ML-r²SCAN+rVV10 gives a film of tetragonal Fe2B(101) on D03 LaMg3(100) (remark: this method failed a lab check) an interfacial work of separation of 2.80 J/m^2.

ML-r²SCAN+rVV10 predicts that Zr2B3 (R-3m) has a predicted E_g of 0.00 eV.

ML-DFT (PBEsol) predicts that YbNbC4 (P6/mmm) has a K_0 of 203 GPa.

ML-r²SCAN+rVV10 predicts that 2L-CdBi2Te4 (remark: this method failed a lab check) has a work of adhesion of 0.308 J/m^2.

ML-HSE06 hybrid DFT gives N on the Te site in gallium telluride (P6_3/mmc) (remark: further charges may be stable) a (−/0) level relative to the valence band maximum of 0.06 eV.

ML-r2SCAN meta-GGA predicts that ZnAu7 (I4/mmm) has a predicted E_g of 0.00 eV.

ML-r2SCAN meta-GGA predicts that Y6Al2GeS14 (P3) has a low-frequency dielectric constant of 16.9.

ML-r2SCAN meta-GGA gives amorphous Si0.88Ti0.12Ox (remark: a learned potential made the glass) a formation energy per atom of -2.94 eV per atom.

ML-r²SCAN+rVV10 with HSE06 band edges gives 1L-α-In2Se3 (tetrahedral In down) supported on RuO2(110) (remark: this method failed a lab check) a φ_Bn of 0.96 eV.

ML-HSE06 hybrid DFT gives TiPoO4 (Pnc2) a high-frequency dielectric constant of 5.90.

ML-r2SCAN meta-GGA predicts that a neutral Au vacancy in Nb2AuB2 (Cmmm) (Au-rich) has an E_form of 1.29 eV.

ML-r²SCAN+rVV10 predicts that Fm-3m Ca(110) on Pmc21 InGaN2(010) [wurtzite (10-10)] (remark: this method failed a lab check) has an interfacial work of separation of 2.44 J/m^2.